| Compound | Space group | Method | Result |
|---|---|---|---|
| NbGe2Bi | C2/m | ML-r2SCAN+rVV10 | cohesive energy 4.5 eV/atom |
| Mg3P2O8 | R3 | ML-r2SCAN shifted to the HSE06 gap | birefringence at long wavelengths 0.008 |
| Ibam SiS2(010) on I-42m Cu2WS4(001) | - | ML-r2SCAN+rVV10 with HSE06 band edges | conduction offset (film less substrate) 1.0 eV |
| Pd2Au2CaBa | P-3m1 | ML-DFT (r2SCAN) | interband ε2 (1 eV) 17 |